# ML estimates (not first-principles results)

With ML-r²SCAN, we obtain for MgPdO₃ [R3c] a bulk modulus of 192 GPa. Calculations on LaTh₄Sn₃Te₄ [R-3m] with ML-r2SCAN+rVV10 yield a formation energy of -1.2 eV per atom. Calculations on the a-P₀.₆Sc₀.₄O₁.₅/GaN interface with ML-r2SCAN with hybrid band edges (remark: a learned potential made the glass; this method failed a lab check) yield an electron barrier of 3.7 eV. With ML-r2SCAN+rVV10, we obtain for SrPt₂SnBi [P2₁/m] a plasma frequency of 4.1 eV. Calculations on a BaCu₂Au₃(21-30) slab [P6/mmm] with ML-r²SCAN yield a surface energy of 0.8 J/m². With ML-r2SCAN+rVV10, we obtain for Fm-3m Cu(100) on C2/m NbSb2(001) (remark: this method failed a lab check) a work of separation of 2.8 J/m². Calculations on RhRu₂O₆ [P2₁/c] with ML-r²SCAN yield a predicted band gap of 0.0 eV. With ML-r2SCAN+rVV10, we obtain for amorphous SiO₂-Ga₂O₃-Bi₂O₃ (26.4 mol% Ga₂O₃ and 16.4 mol% Bi₂O₃, balance SiO₂) (remark: a learned potential made the glass) a Young's modulus of 64 GPa. With ML-r²SCAN, we obtain for K₂AcSiH₃O₅ [Cm] a formation energy of -2.2 eV per atom. With ML-RPBE, we obtain for an AuTc₂(10-10) slab [P6₃/mmc] an adsorption energy of N by RPBE of -0.7 eV. Calculations on MgGe₂Se₃ [Immm] with ML-HSE yield a predicted band gap of 0.8 eV. Calculations on Tb4Zn5Cu2 [P-6m2] with ML-r²SCAN yield a phonon-limited resistivity at 300 K of 65 μΩ cm. Calculations on Li2MnBeF6 [C2] with ML-r2SCAN+rVV10 yield a shear modulus of 27 GPa. Calculations on I4/mmm In(101) on Pnma InSbS3(001) with ML-r2SCAN+rVV10 with HSE06 band edges (remark: this method failed a lab check) yield an electron barrier of 0.2 eV. Calculations on Ba₄HfS₆ [R-3c] with ML-HSE yield a predicted band gap of 3.0 eV. With ML-r2SCAN+rVV10 with HSE06 band edges, we obtain for Fm-3m AgBr (111) on a P4/mbm KAlF₄ (001) substrate a valence offset (film less substrate) of 2.3 eV.